ML-r2SCAN+U+rVV10 gives monoclinic PaCu₂O₄ (111) (space group C2/c) an ionization energy of 5.11 eV. ML-r2SCAN predicts that monoclinic Li₄Mg₃AlPN₆ (111) (space group P2/m) has an ionization energy of 3.30 eV. ML-r2SCAN+rVV10 predicts that trigonal YAlTeO₆ (101̄0) (space group P3̄1c) has an ionization energy of 6.79 eV. ML-r2SCAN predicts that monoclinic KTa₃O₈ (001) (space group P2₁/c) has an ionization energy of 7.41 eV. ML-r2SCAN gives the (001) surface of Ca3Zr2O7 (space group I4/mmm) an ionization energy of 5.06 eV. ML-r2SCAN gives orthorhombic CaLu₂O₄ (110) (space group Pna2₁) an ionization energy of 4.82 eV. ML-r2SCAN+rVV10 gives monoclinic TeSe₄O₁₄ (010) (space group P2₁/c) an ionization energy of 9.11 eV. ML-r2SCAN+rVV10 gives monoclinic Rb₆BSb₃ (101̄) (space group P2₁/m) an ionization energy of 2.09 eV. ML-r2SCAN gives orthorhombic Ac₂TiO₅ (012) (space group Pnma) an ionization energy of 5.49 eV. ML-r2SCAN predicts that a (101) slab of orthorhombic HfO(SeO₃) (space group Pnma) has an ionization energy of 6.74 eV. ML-r2SCAN gives the (102) surface of Mg4O3S (space group I-42m) an ionization energy of 5.48 eV. ML-r2SCAN gives the (10-10) surface of AlGa3Mo6N12 (space group P6322) an ionization energy of 4.07 eV. ML-r2SCAN gives a (310) slab of cubic cadmium indate (CdIn₂O₄) (space group Fd3̄m) an ionization energy of 5.64 eV. ML-r2SCAN+rVV10 gives orthorhombic Tl₄S₃ (201) (space group Pnma) an ionization energy of 4.57 eV. ML-r2SCAN predicts that cubic Ga₂₇P₂₆N (110) (space group F4̄3m) has an ionization energy of 5.53 eV. ML-r2SCAN+rVV10 gives the (100) surface of Cs2CuAs (space group Cmcm) an ionization energy of 1.28 eV. ML-r2SCAN gives the (100) surface of ZnPo (space group P42/mnm) an ionization energy of 5.01 eV. ML-r2SCAN gives the (111) surface of NbTlSb2As6O21 (space group P-4) an ionization energy of 6.91 eV. ML-r2SCAN+rVV10 gives orthorhombic Ba₃PbTe₄ (010) (space group Cmcm) an ionization energy of 4.56 eV. ML-r2SCAN+rVV10 gives the (111) surface of Li2ZnSiS4 (space group Pc) an ionization energy of 6.17 eV. ML-r2SCAN+rVV10 gives the (012) surface of AgZnInSe3 (space group Cm) an ionization energy of 5.77 eV. ML-r2SCAN predicts that tetragonal NaBaAlWO₆ (102) (space group P4₂/mmc) has an ionization energy of 5.84 eV. ML-r2SCAN gives orthorhombic CaY₂O₄ (001) (space group Pnma) an ionization energy of 5.96 eV. ML-r2SCAN+rVV10 predicts that rhombohedral CdSnF₆ (011̄2) (space group R3̄) has an ionization energy of 10.13 eV.